Estimated by a model fitted to DFT

## FePd (001)/Ti3AlC (100) junction
ML-r2SCAN+rVV10 results
W_sep: 4.98 J m-2

## Pm-3m Sc3InN(110) on R-3m CaCN2(01-12)
ML-r2SCAN+rVV10 results
remark: this method failed a lab check: work of separation
W_sep: 1.26 J m-2

## R-3m As(0001) on R-3m PdCoO2(01-12)
ML-r2SCAN+rVV10 results
W_sep: 0.81 J m-2

## BaNb7O9 (001)/InSb (100) junction
ML-r2SCAN+rVV10 results
remark: this method failed a lab check: work of separation
W_sep: 0.81 J m-2

## BaZnOS (110)/SrMg2Sb2 (10-11) junction
ML-r2SCAN+rVV10 results
W_sep: 1.21 J m-2

## Zr5Al3C (10-10)/CdAs2O6 (10-10) junction
ML-r2SCAN+rVV10 results
remark: this method failed a lab check: work of separation
W_sep: 4.44 J m-2

## Pnma Ir2Si(010) on Fm-3m La(100)
ML-r2SCAN+rVV10 results
W_sep: 3.72 J m-2

## Pnma PdSi(101) on Cmcm BaPdS2(010)
ML-r2SCAN+rVV10 results
remark: this method failed a lab check: work of separation
W_sep: 0.94 J m-2

## Ge (110)/NaTlO2 (10-14) junction
ML-r2SCAN+rVV10 results
W_sep: 1.02 J m-2

## TiSi2 (010) [Cmcm]/AuSn (10-10) junction
ML-r2SCAN+rVV10 results
W_sep: 2.18 J m-2

## NdB6 (111)/OsP2 (010) junction
ML-r2SCAN+rVV10 results
remark: this method failed a lab check: work of separation
W_sep: 2.04 J m-2

## AgAlSe2 (110)/Y2Si2O7 (010) junction
ML-r2SCAN+rVV10 results
W_sep: 0.95 J m-2

## C49-type TiSi2 (111)–CoAl (110) interface
ML-r2SCAN+rVV10 results
remark: this method has passed no lab check, and failed one on pairs that react
W_sep: 3.12 J m-2

## Mg2Sn (110)/ScAuSn (100) junction
ML-r2SCAN+rVV10 results
W_sep: 1.46 J m-2

## TaAs2 (20-1)/Zr2Si (101) junction
ML-r2SCAN+rVV10 results
W_sep: 2.93 J m-2

## CoSn2 (101)/LiTaO3 (11-20) junction
ML-r2SCAN+rVV10 results
remark: this method failed a lab check: work of separation
W_sep: 0.64 J m-2

## 4H-type SiC (10−10)–Pb (111) interface
ML-r2SCAN+rVV10 results
remark: this method failed its lab check
W_sep: 1.85 J m-2

## P63/mmc Zr(10-10) on Fd-3m HfW2(111)
ML-r2SCAN+rVV10 results
W_sep: 5.86 J m-2

## Cmcm SrSn(010) on I-42d CuBS2(103)
ML-r2SCAN+rVV10 results
remark: this method failed a lab check: work of separation
W_sep: 1.03 J m-2

## Sb2TeSe2 (0001)/PbS (100) junction
ML-r2SCAN+rVV10 results
W_sep: 0.32 J m-2

## Pm-3m CsCl(110) on P-3m1 SrMg2Bi2(0001)
ML-r2SCAN+rVV10 results
W_sep: 0.49 J m-2

## InSe (0001) [P63/mmc]/MgTe2O5 (010) junction
ML-r2SCAN+rVV10 results
W_sep: 0.25 J m-2

## Cu (111)/ThRh3 (111) junction
ML-r2SCAN+rVV10 results
W_sep: 3.33 J m-2

## YIr2 (111)/MgAg (110) junction
ML-r2SCAN+rVV10 results
W_sep: 2.9 J m-2

## VTc (100)/TaTe4 (100) junction
ML-r2SCAN+rVV10 results
W_sep: 2.94 J m-2

## Nb5B6 (010)/Nb4O5 (100) junction
ML-r2SCAN+rVV10 results
W_sep: 4.55 J m-2

## C49-type TiSi2 (111)–NiAl (110) interface
ML-r2SCAN+rVV10 results
remark: this method has passed no lab check, and failed one on pairs that react
W_sep: 2.46 J m-2

## BaHI (001)/BaMg2Bi2 (10-11) junction
ML-r2SCAN+rVV10 results
W_sep: 0.26 J m-2

## CoSn (10-10)/Pd7Se2 (001) junction
ML-r2SCAN+rVV10 results
W_sep: 3.06 J m-2

## Zr3Al3C5 (0001)/InF3 (0001) junction
ML-r2SCAN+rVV10 results
remark: this method failed a lab check: work of separation
W_sep: 2.79 J m-2

## YAg (100)/TiSi2 (021) [Cmcm] junction
ML-r2SCAN+rVV10 results
W_sep: 3.12 J m-2

## Pmn21 TaIrTe4(001) on P4/mmm CoPt(100)
ML-r2SCAN+rVV10 results
W_sep: 1.63 J m-2